It is well established that the ML-estimated average atomic volume of C2MnSr2 is 19.1 Å³.
It is well established that the ML-estimated average atomic volume of Hf$_{2.76}$Ti$_{0.24}$Si$_{2}$ is 17.8 Å³.
It is well established that the ML-estimated average atomic volume of TmLuO$_{3}$ is 13.2 Å³.
It is well established that the ML-estimated average atomic volume of Nd(MnAl2)4 is 15.5 Å³.
It is well established that the ML-estimated average atomic volume of CsP$_{0.75}$V$_{0.25}$H$_{2}$O$_{4}$ is 14.9 Å³.
It is well established that the ML-estimated average atomic volume of Ca2Ti2Fe2P4O (I4/mmm) is 15.8 Å³.
It is well established that the ML-estimated average atomic volume of YMnFeO$_{4}$ is 12.4 Å³.
It is well established that the ML-estimated average atomic volume of Ni$_{2.25}$Co$_{0.75}$Ge is 12.0 Å³.